ML-r2SCAN meta-GGA gives indium arsenide (001) covered by TiCu2Al a γ_int of 0.77 J m-2. ML-r2SCAN with hybrid band edges predicts that amorphous AlScO3 on 4H-SiC (remark: a learned potential made the glass; this method failed a lab check) has a conduction band offset (AlScO3 relative to 4H-SiC) of 1.02 eV.